Crystal; Space group; Theory; Result
orthorhombic GaPd₂La₂; Fdd2; ML-r²SCAN; ħω_p (max) 2.4 eV
monoclinic Ca₂Si₃NiRh; C2/m; ML-r²SCAN; elastic modulus c66 58 GPa
Pd(BF4)F; P-1; ML-HSE06; electronic dipole polarizability 6.7 Å³ per formula unit
monoclinic ordered AgGaSe₁.₅S₀.₅; C2; ML-r2SCAN+rVV10 and r2SCAN; average longitudinal optical (LO) phonon energy 28 meV